Estimated by a model fitted to DFT

Formula & Space group & System & Functional & Remark & Result \\
\hline
SiC & P6_3mc & vacancy-assisted diffusion of substitutional Nb on Si sites, 4H, charge state +1 & ML-DFT (r2SCAN) & - & migration barrier 5.53 eV \\
α-GaN & - & Co_i–C_Ga center & surrogate hybrid DFT (HSE06) & shallow levels aren't counted & E(+3/+2) - E_VBM 1.01 eV \\
diamond-cubic Ge & Fd-3m & Zn_Ge–In_Ge center & estimated hybrid DFT (HSE06) & shallow levels aren't counted & E(−1/−2) - E_VBM 0.33 eV \\
beta-Ga2O3 & C2/m & V_Ga–C_O center & estimated hybrid DFT (HSE06) & - & binding energy Eb for (C_O-V_Ga)[+5] from C_O[+4] + V_Ga[+1] (isolated defects minus complex) 6.91 eV \\
A-type La2O3 & - & N_i–Ga_La center & ML-hybrid DFT (HSE06) & - & binding energy Eb for (Ga_La-N_i)[+2] from Ga_La[0] + N_i[+2] (isolated defects minus complex) 0.86 eV \\
monoclinic ZrO2 & - & Be_i–Cl_O center & estimated hybrid DFT (HSE06) & - & binding energy Eb for neutral defects (isolated defects minus complex) 0.39 eV \\
α-Al2O3 & - & Sc_Al–La_Al center & surrogate hybrid DFT (HSE06) & - & binding energy Eb for (La_Al-Sc_Al)[+2] from La_Al[+2] + Sc_Al[0] (isolated defects minus complex) 0.37 eV \\
ordered Hf0.5Zr0.5O2 & Pc & Sr_Hf–Hf_O center, alloy with ordered site occupancy & surrogate hybrid DFT (HSE06) & - & binding energy Eb for neutral defects (isolated defects minus complex) 6.61 eV \\